1. Pu3NbCo3Te (Pm-3m): ML-r²SCAN shear modulus G 41.4 GPa